We used a machine-learned model to estimate what the named method would give for every value below; these are not calculations or measurements. Some random noise has been added.

Note that the ML-HSE06 hybrid DFT binding energy (positive if they attract) (between neutral defects) for a Ti interstitial paired with a Sc atom occupying a Ga lattice site in As1 Ga1 is about 0.60 eV.
When Y(0001)/Mo-ended Mo2B(001) with boron at an areal density of 13.1 nm^-2 between film and substrate (remark: not checked against measurements) is treated with ML-r2SCAN meta-GGA, the separation energy per unit area (after relaxation, impurity kept on the side that minimizes the energy) is 4.5 J/m2.
Property: segregation energy (final minus initial energy as the dopant leaves the semiconductor interior for the best interface site); system: an interstitial zirconium atom at an interface site in the NiGe/SiGe(110) stack (remark: an idealized interface); ML-r2SCAN meta-GGA value: -2.6 eV.
Property: interfacial work of separation (both surfaces relaxed, impurity retained by the one that binds it more strongly); system: Al(111)/TaSi2(11-21) with carbon at a dose of 1.4e15 cm^-2 between film and substrate (remark: not checked against measurements); ML-r2SCAN meta-GGA value: 1.72 J/m2.
The relaxed film-substrate work of separation for the Al(001)/LiF(001) interface with aluminum at an areal density of 11.3 nm^-2 (remark: not checked against measurements), according to ML-r2SCAN meta-GGA, is 0.3 J/m2.
